{"formula": "Pnma GeSe(100) on F-43m ZnS(110)", "xc": "ML-r²SCAN+rVV10 with HSE06 band edges", "CBM of GeSe relative to ZnS [eV]": -0.51}
{"formula": "cubic Li2Se(110) on top of monoclinic La2Si2O7(011)", "xc": "ML-r²SCAN+rVV10 with HSE06 band edges", "CBM of Li2Se relative to La2Si2O7 [eV]": -1.27}
{"formula": "P-4m2 AlInAs2(001) [zincblende (100)] on F-43m CdTe(100)", "xc": "ML-r²SCAN+rVV10 with HSE06 band edges", "CBM of AlInAs2 relative to CdTe [eV]": 0.28}
{"formula": "cubic CdSe(100) on top of tetragonal Zn3P2(001)", "xc": "ML-r²SCAN+rVV10 with HSE06 band edges", "CBM of CdSe relative to Zn3P2 [eV]": -0.83}
{"formula": "marcasite-type OsSb2(010) on top of rhombohedral LiRhO2(0001)", "xc": "ML-r²SCAN+rVV10 with HSE06 band edges", "CBM of OsSb2 relative to LiRhO2 [eV]": -2.17}
{"formula": "Pmn21 Cu2ZnSiS4(010) on I-42d CuInS2(103)", "xc": "ML-r²SCAN+rVV10 with HSE06 band edges", "CBM of Cu2ZnSiS4 relative to CuInS2 [eV]": 1.28}
{"formula": "rhombohedral YOF(0001) on top of hexagonal MoTe2(0001)", "xc": "ML-r²SCAN+rVV10 with HSE06 band edges", "CBM of YOF relative to MoTe2 [eV]": 3.10}
{"formula": "monoclinic Ag2SiS3(10-1) on top of cubic InP(110)", "xc": "ML-r²SCAN+rVV10 with HSE06 band edges", "CBM of Ag2SiS3 relative to InP [eV]": 0.59}
{"formula": "B2 TlCl(110) on top of hexagonal MoSe2(0001), lattice match 2", "xc": "ML-r²SCAN+rVV10 with HSE06 band edges", "CBM of TlCl relative to MoSe2 [eV]": 0.25}
{"formula": "tetragonal LaOBr(001) on top of tetragonal BaZrN2(001)", "xc": "ML-r²SCAN+rVV10 with HSE06 band edges", "CBM of LaOBr relative to BaZrN2 [eV]": -1.27}
{"formula": "A-Nd2O3(01-11) on top of tetragonal Cu2HgSiTe4(103)", "xc": "ML-r²SCAN+rVV10 with HSE06 band edges", "remark": "4f levels left out", "CBM of Nd2O3 relative to Cu2HgSiTe4 [eV]": 2.26}
{"formula": "cubic SrCl2(110) on top of tetragonal SrO2(001), lattice match 2", "xc": "ML-r²SCAN+rVV10 with HSE06 band edges", "CBM of SrCl2 relative to SrO2 [eV]": 0.82}
{"formula": "cubic BaZrO3(100) on top of cubic PtP2(110)", "xc": "ML-r²SCAN+rVV10 with HSE06 band edges", "CBM of BaZrO3 relative to PtP2 [eV]": 0.92}
{"formula": "P4/nmm SmSF(001) on F-43m AlAs(111)A", "xc": "ML-r²SCAN+rVV10 with HSE06 band edges", "remark": "4f levels left out", "CBM of SmSF relative to AlAs [eV]": -1.81}
{"formula": "P-62m CaAgAs(0001) on F-43m CdTe(110)", "xc": "ML-r²SCAN+rVV10 with HSE06 band edges", "CBM of CaAgAs relative to CdTe [eV]": 0.22}
{"formula": "SiO2(001) (P41212) on top of orthorhombic MgTe2O5(010), lattice match 2", "xc": "ML-r²SCAN+rVV10 with HSE06 band edges", "CBM of SiO2 relative to MgTe2O5 [eV]": 1.62}